YRbP4O12 (P2_1/c, monoclinic) | ML-HSE06 | estimated bandgap energy: 7.59 eV
amorphous 56.1SiO2·22.3K2O·21.6Na2O | ML-r2SCAN+rVV10 (remark: a learned potential made the glass) | formation energy per atom: -2.59 eV per atom
GeSbSe3 (R-3, rhombohedral) | ML-r2SCAN and r2SCAN+rVV10 | low-frequency dielectric constant: 32.9
MoY6O12 (R-3, rhombohedral), O vacancy (V_{O}), under the most favorable growth conditions for the defect | ML-r2SCAN with HSE06 band edges (remark: further charges may be stable) | formation energy with the Fermi level at midgap: -0.65 eV
HgIn9Na7Te10Se8 (Pm, monoclinic) | ML-r2SCAN | compression modulus: 22.7 GPa
chalcopyrite AlCuTe2 | ML-r2SCAN+rVV10 | α_V/3 at 300 K: 8.3 10⁻⁶/K
CrLaS3(102) (Pnma, orthorhombic), from the bulk band edges | ML-HSE06 | ionization energy: 5.64 eV
HgI2(001) [P4_2/nmc] with a SiC(111)B [F-43m] overlayer | ML-r2SCAN+rVV10 with HSE06 band edges | valence band offset ΔE_v (positive if lower in HgI2): 0.29 eV